Rough figures, taken from calculations and perturbed at random.

When the Ag(111)–Ti5Si3(10−10) interface is treated with approximate r2SCAN+rVV10, the work of separation (WoS) is 2.7 J/m².
For the MgAs4(100) (P41212)/SnO(001) (P4/nmm) interface, the work of interfacial separation expected from approximate r2SCAN+rVV10 is about 0.0 J/m².
Q: What is the approximate r2SCAN+rVV10 work of interfacial separation for the Fe3Al2Si3(001) (P-1)/KSmS2(0001) (R-3m) interface? A: about 0.15 J/m².
Going by approximate r²SCAN, the impurity segregation energy (interface minus bulk In0.5Al0.5As) for interstitial Cu at the In0.5Al0.5As/InP(001) interface (0.72×10¹⁴ per cm²) should be about -0.1 eV.
For the In-doped a-Ti0.50(Si,Ge)0.50/Si0.5Ge0.5 contact (sample 9, dopant on Ge site 4 in plane 3, with 2 Ge and 2 Si neighbors), we find the approximate HSE06 with spin–orbit coupling energy change on segregation from the bulk to be -0.68 eV.
Method: approximate r2SCAN+rVV10; property: work of interfacial separation; structure: the BaSnO3(110) (Pm-3m)/HfO2(110) (Pca21) interface; value: 2.13 J/m².
